# ML estimates for real and hypothetical materials (not calculations)

* amorphous 75.8HfO2·18.6Al2O3·5.6In2O3: ML-r2SCAN (remark: a learned potential made the glass) static dielectric constant 15.9
* CsFeO2 (001) [P2_12_12_1, No. 19]: ML-r²SCAN+U+rVV10 surface formation energy 0.66 J m-2
* Bi2Al4O9 [Pbam, No. 55], vanadium-on-Al substitution: an ML model of the study of a defect (r²SCAN, against HSE06's band edges) (remark: further charges may be stable) mid-gap defect formation energy in the most favourable chemical-potential limit 0.62 eV
* amorphous 25In2O3·41.2SnO2·27.5ZnO·6.2GeO2: ML-r2SCAN (remark: a learned potential made the glass) static dielectric constant 15.1
* GdBi2O4I [P4/mmm, No. 123]: ML-r²SCAN and PBEsol static dielectric constant κ 28.5
* In6CrO12 [R-3, No. 148], O vacancy hopping, ion charge: -2, path: the easiest: ML-r²SCAN on a learned potential's paths migration barrier Em 0.80 eV
* VRh3/AlGaSb2(001): ML-r²SCAN with HSE06 band edges (remark: this method failed a lab check) n-type barrier height 0.61 eV
* Hf4SbAs2P [P-6m2, No. 187]: ML-r2SCAN plasma energy ħω_p 2.76 eV